Estimated by a model fitted to DFT

face-centered cubic Pb (111)/rhombohedral InSe (0001)
functional: ML-r2SCAN+rVV10
remark: this method failed a lab check: work of separation
work of separation: 0.37 J/m²